Approximate values from a learned model for real and hypothetical materials

ML-DFT (r2SCAN) gives Bi1 Si1 Zr6 (Amm2) a plasma frequency of 2.46 eV.
ML-r²SCAN+U and HSE06 gives Al1 Br1 O3 Sr2 (P21/c) an electronic permittivity of 3.00.
an ML model of a learned potential gives amorphous (SiO2)0.985(Ta2O5)0.015 a density of 2.34 g/cm³.
ML-DFT (r2SCAN) gives Cl4 H3 I2 K1 Rb2 (P-1) a shear modulus of 3.64 GPa.
ML-DFT (r2SCAN) gives K2Ga2As2O (C2/m) a mean electron effective mass of 0.264 electron masses.
ML-DFT (r2SCAN) predicts that CoIrS2O6 (P-1) has a mean electron effective mass of 6.7 electron masses.
ML-hybrid DFT (HSE06) gives S3 Sr2 Zn1 (Pnma) an electronic permittivity of 4.78.
ML-r²SCAN with HSE06's shift predicts that non-crystalline Te0.41Hf0.27Nb0.18Ta0.14O2.16 (remark: a learned potential made the glass; this method failed a lab check) has a predicted Tauc gap of 3.92 eV.
ML-r²SCAN with HSE06's shift gives non-crystalline Si0.56Ba0.23P0.21O1.875 (remark: a learned potential made the glass; this method failed a lab check) a predicted Tauc gap of 6.79 eV.
ML-r²SCAN+rVV10 predicts that non-crystalline Ag0.26In0.12Se0.62 (remark: a learned potential made the glass) has a density of 6.18 g/cm³.
ML-DFT (r2SCAN) gives Al1 Be1 Ga1 Se4 (I-4) a predicted band gap of 2.64 eV.
ML-DFT (r2SCAN) predicts that a single molybdenum impurity atom in fcc gold has a heat of solution from its element of 1.35 eV.
ML-r²SCAN+rVV10 predicts that non-crystalline Ta0.7Ti0.12Hf0.1Ge0.08O2.35 (remark: a learned potential made the glass) has a Young's modulus of 95 GPa.
ML-r²SCAN+rVV10 predicts that the (10-2) surface of PdPt4S5 (P21/m) (from the bulk band edges) has an ionization potential of 5.78 eV.
ML-r²SCAN with HSE06 band edges predicts that antisite oxygen on the fluorine sublattice (O(F)) in F2 Mn2 O4 Se1 (C2/c) (growth conditions giving the lowest defect formation energy) (remark: further charges may be stable) has a formation energy with Fermi level in mid gap of 0.64 eV.
ML-DFT (r2SCAN) predicts that Ge1 K2 O10 Sr2 U1 (C2) (temperature: 300) has a mean lattice thermal conductivity with one isotope of each element at 300 K by the Boltzmann equation in r2SCAN of 1.15 W/(m K).